Estimates, from a fitted model

For each compound: ML-estimated thermal conductivity [W/(m K)]; ML-estimated enthalpy of formation [eV/atom]
Al5AgTe8 is 1.6 -0.56
AgNa5Si2S7 is 0.72 -1.13
Bi3Ho2K2 is 3.3 -0.76
SnBePAs is 11 -0.24
NiAs3 is 16 -0.19
AgNaS is 0.9 -0.70
Tl0.12K1.88ZnSn2Se6 is 0.70 -0.80
Pb2CSO6 is 1.1 -1.40
Eu2Rb3I7 is 0.73 -1.80
Gd0.05Nd0.95AlO3 is 6.0 -3.71
LiSm0.53Dy0.47F4 is 3.2 -4.02
BaSiSO6 is 3.3 -2.64
Y0.21Zr0.79O1.926 is 2.1 -3.82
InAg1.75Sb5.75Se10.78S0.22 is 0.52 -0.27
PdCs2As2 is 0.71 -0.60
LaAgH4 is 2.6 -0.36
InTe6Tl9 is 0.38 -0.31
KCaF3 is 4.4 -3.74
CdDyCsTe3 is 0.67 -1.21
Pd0.05B0.95Sb is 52 0.13
Tb1.21Ca3.79Ge4 is 4.2 -0.76
SnNiFe is 25 -0.13
Co0.7CuSn1.3S4 is 1.3 -0.54
AlTe is 7.9 -0.52
BeGa1.95Cr0.05O4 is 10 -2.52
LiSe is 1.6 -1.04
Bi4Zn2Ba3 is 0.8 -0.75
HgZn2O3 is 3.5 -1.27
CdSnSb2 is 3.4 -0.05
Ag2RbI3 is 0.16 -0.78
TbBrO is 3.1 -3.27
PbCu3O4 is 3.5 -0.82